ML-DFT (r2SCAN) gives the (112) face of HoNiIn4 (Cmcm) a surface formation energy of 0.84 J/m2.
ML-r2SCAN+rVV10 gives the (100) surface of PaRu2In (Fm-3m) a surface formation energy of 1.82 J/m2.
ML-r2SCAN+rVV10 gives the (110) face of Na2Cd2Se2S (C2/m) a surface formation energy of 0.43 J/m2.
ML-DFT (r2SCAN) gives the (011) surface of SrAuGa2Ge (Imm2) a surface formation energy of 0.80 J/m2.
ML-DFT (r2SCAN) predicts that the (001) surface of Tb3CuNi3B3Mo3 (P4/mmm) has a surface formation energy of 1.55 J/m2.
ML-r2SCAN+rVV10 gives the (001) surface of Na4Ag (I41/a) a surface formation energy of 0.30 J/m2.
ML-DFT (r2SCAN) gives the (211) face of B3 strontium monotelluride a surface formation energy of 0.41 J/m2.
ML-r2SCAN+rVV10 predicts that the (10-10) face of FrSbS2 (P-3m1) has a surface formation energy of 0.22 J/m2.
ML-DFT (r2SCAN) gives the (101) face of GaV (Cmmm) a surface formation energy of 1.45 J/m2.
ML-r2SCAN+rVV10 predicts that the (010) face of KGeNbO5 (Cc) has a surface formation energy of 1.14 J/m2.
ML-DFT (r2SCAN) predicts that the (130) face of B3H4C3N6 (Cmcm) has a surface formation energy of 0.35 J/m2.
ML-DFT (r2SCAN) predicts that the (011) surface of Sm4Cr4Co4Si7Ge (P2/m) has a surface formation energy of 1.61 J/m2.
ML-DFT (r2SCAN) gives the (101) face of Ga7AlNb8O32 (Cm) a surface formation energy of 0.87 J/m2.
ML-DFT (r2SCAN) predicts that the (111) face of CsCaP (P4/nmm) has a surface formation energy of 0.37 J/m2.
ML-DFT (r2SCAN) predicts that the (201) face of BiMnInO5 (Pbam) has a surface formation energy of 0.89 J/m2.
ML-DFT (r2SCAN) gives the (001) surface of Na2PbTeO6 (P21/c) a surface formation energy of 1.09 J/m2.
ML-r2SCAN+rVV10 predicts that the (110) face of Zn2CdHg5Pd3Se5S6 (Cmc21) has a surface formation energy of 0.50 J/m2.
ML-DFT (r2SCAN) gives the (111) face of PrCe3 (Pm-3m) a surface formation energy of 0.92 J/m2.
ML-DFT (r2SCAN) predicts that the (010) face of Ta3VCr7N12 (Cmm2) has a surface formation energy of 2.11 J/m2.
ML-DFT (r2SCAN) predicts that the (011) face of SrMg6V2Cr2O13 (P-1) has a surface formation energy of 1.37 J/m2.
ML-r2SCAN+rVV10 gives the (001) face of HgCd3As2Br2 (Pmma) a surface formation energy of 0.24 J/m2.
ML-DFT (r2SCAN) gives the (01-12) face of DyMo6O8 (R-3) a surface formation energy of 1.34 J/m2.
ML-r2SCAN+rVV10 gives the (201) face of CaCu4P2 (Cmmm) a surface formation energy of 1.12 J/m2.
ML-DFT (r2SCAN) gives the (111) surface of AuScS2 (Pnma) a surface formation energy of 0.53 J/m2.